Surrogate-model predictions

| formula | theory | remark | work per unit area to separate the interface into two free surfaces [J/m^2] |
|---|---|---|---|
| Fm-3m Ir(110) deposited on P6_3/mmc LiO(10-10) | ML-predicted r²SCAN+rVV10 | this method failed a lab check: work of separation | 0.99 |
| P6_222 TaGe2(0001) deposited on Pm-3m Ti3InN(110) | ML-predicted r²SCAN+rVV10 | - | 3.85 |